Estimates, from a fitted model

For each compound: ML-estimated formation enthalpy [eV/atom]; ML-estimated microhardness [GPa]; ML-estimated Debye characteristic temperature [kelvin]; ML-estimated modulus of compression [GPa]
Al2TeSe4: -0.76 1.91 221 23.4
Pd3Cu2O (palladium copper oxide): -0.38 2.85 270 158
HfGa1.44P0.06 (hafnium gallium phosphide): -0.57 6.2 299 128
In-Au compound InAu2: -0.16 1.83 157 103
Mn3S2 (manganese sulfide): -0.68 3.25 346 70
rhombohedral NiP6 (nickel phosphide) (No. 166): -0.21 8.3 484 89
Fe12Sb5 (iron antimonide): -0.03 3.69 287 91
CsBrN3: -0.41 0.69 151 13.3